Neural-network predictions for possibly hypothetical materials:

When Cu2Hg3K2S2Cl6 (P-1, triclinic) is calculated with ML-HSEsol, the electronic permittivity is 3.81.

When K3Li4Mn3V2O11 (C2/c) is calculated with ML-HSE06, the electronic permittivity is 3.30.

We ran ML-r2SCAN+U on CaCoWO6 (P312, trigonal) and found that its electronic permittivity is 5.46.

We ran ML-r2SCAN and r2SCAN+rVV10 on BaAgAuSnSe4 (C2, monoclinic) and found that its electronic permittivity is 7.51.

We ran ML-HSE06 on SrFe2(P2O7)2 (P-1) and found that its electronic permittivity is 3.00.

We ran ML-HSE06 on RbMnF4 (P2_1/c, monoclinic) and found that its electronic permittivity is 2.30.

We ran ML-HSE06 on Ag3SbSe3 (R3c, rhombohedral) and found that its electronic permittivity is 9.1.

We ran ML-r2SCAN on Mg2BeO3 (P6_1, hexagonal) and found that its electronic permittivity is 2.82.